Surrogate-model predictions

According to estimated r2SCAN+rVV10, W (110) on top of scheelite-type BaWO4 (001) (remark: this method failed a lab check: a work of adhesion's change between two substrates) has a work of separation of 1.2 J m⁻².

At the estimated r2SCAN+rVV10 level, Sn (100) [I4_1/amd] grown on TiSb2 (101) [I4/mcm] shows a work of separation of 1.2 J m⁻².

According to estimated r2SCAN+rVV10, ScRh3 (100) [Pm-3m] grown on ZnGa2O4 (100) [Fd-3m] (remark: this method failed a lab check: work of separation) has a work of separation of 2.9 J m⁻².

According to estimated r2SCAN+rVV10, HfN (100) [Fm-3m] grown on ZrSe3 (001) [P2_1/m] (remark: this method failed a lab check: work of separation) has a work of separation of 1.7 J m⁻².

According to estimated r2SCAN+rVV10, Co2MnSi (110) [Fm-3m] grown on ZnSnP2 (110) [I-42d] (remark: this method failed a lab check: work of separation) has a work of separation of 2.4 J m⁻².

At the estimated r2SCAN+rVV10 level, TbPO4 (100) [I4_1/amd] grown on HfSiO4 (100) [I4_1/amd] shows a work of separation of 2.1 J m⁻².

At the estimated r2SCAN+rVV10 level, KGa3 (112) [I-4m2] grown on BaO (100) [Fm-3m] shows a work of separation of 0.7 J m⁻².

At the estimated r2SCAN+rVV10 level, NiAl (110) on top of ζ-Fe2N-type W2C (101) (remark: this method has passed no lab check, and failed one on pairs that react) shows a work of separation of 3.2 J m⁻².